Learned estimates of DFT results (not first-principles results).

Calculations on a (201) slab of Ag8Mg4Ge4Te15Cl in No. 8 with ML-r²SCAN yield a surface energy γ of 0.3 J/m².
Calculations on a (211) slab of ZrSe in No. 62 with ML-r²SCAN yield a surface energy γ of 1.1 J/m².
With ML-r²SCAN, we obtain for the (311) surface of Sc2TiGa5B2 in P4/mbm a surface energy γ of 1.4 J/m².
Calculations on the (01-2) surface of CeVTe2Se8 in P1 with ML-r2SCAN+rVV10 yield a surface energy γ of 0.3 J/m².